Surrogate-model predictions

monoclinic ditellurium pentoxide (001) covered by rhombohedral CaMgC₂O₆(101̄1); estimated r2SCAN+rVV10; work of separation: 0.55 J/m²
Fm-3m Ir(100) on P-31m SrSb2O6(10-12); estimated r2SCAN+rVV10 (remark: this method failed a lab check: work of separation); work of separation: 1.85 J/m²
Cmcm Nb2B3(010) on I4/mcm Hf2Si(001); estimated r2SCAN+rVV10; work of separation: 4.74 J/m²
tetragonal yttrium phosphate (100) covered by tetragonal scandium vanadate (100); estimated r2SCAN+rVV10; work of separation: 1.7 J/m²